According to ML-r2SCAN, tetragonal ordered Ti2Al0.5In0.5 (P4/mmm) has a smallest eigenvalue of the unscreened plasma frequency tensor of 1.8 eV. According to ML-r2SCAN+rVV10 shifted to the HSE06 gap, monoclinic At4NaSb (C2/m) has an ideal solar cell efficiency for a 0.5 μm thick absorber with direct absorption only of 24 %. According to ML-r2SCAN, trigonal BBa2BrO3 (P321) has a maximum k_t² of 0.2 %. According to ML-r2SCAN, tetragonal CdNaO2Rb (I-4m2) has an energy difference between the first and second conduction bands of 3.8 eV. According to ML-r2SCAN+U, triclinic BaO8TaV2 (P-1) has a magnetic polarization J of 0.06 T. At the ML-r2SCAN level, NaZn(SO4)F (Pnma) shows a predicted derivative of the smallest direct gap with respect to ln V of -4.8 eV. At the ML-r2SCAN, against HSE06's band edges level, potassium-site barium in hexagonal KMo3O8Sc (P6_3mc) shows a depth of the defect's deepest level from the nearer band edge of 0.7 eV. At the ML-r2SCAN level, tetragonal HfNiRh2 (P4/mmm) shows a cohesive energy (E_coh) of 6.2 eV/atom. According to ML-r2SCAN, cubic ordered Al0.3Ga0.7 (Im-3m) has a tensile modulus of 29 GPa. According to ML-HSE06, tetragonal ordered Al0.8Ga0.2P (I-4) has an average volume per atom of 20 Å3/atom. At the ML-r2SCAN shifted to the HSE06 gap level, monoclinic AtGeO2Sb (P2_1/m) shows an ideal solar cell efficiency for a 0.5 μm thick absorber with direct absorption only of 15 %. At the ML-r2SCAN level, tetragonal CuTc2U (P4/mmm) shows a net spin moment of 0.00 Bohr magnetons per atom. According to ML-r2SCAN, tetragonal IrRh3Si4Y2 (P-4m2) has a SOC-corrected formation energy of -1.2 eV/atom. According to ML-r2SCAN, tetragonal PPdTa4 (P4/mcc) has a ratio of absorption cross-section to particle volume for a small sphere suspended in water at wavelengths of 400 to 700 nm of 11 μm²/μm³. At the ML-r2SCAN+rVV10 level, monoclinic B11H6NO18 (C2/c) shows a density of 2.1 g/cm3. According to ML-r2SCAN, cubic NiRuWZn (F-43m) has a visible transmittance T_vis at a film thickness of 10 nm of 14 %.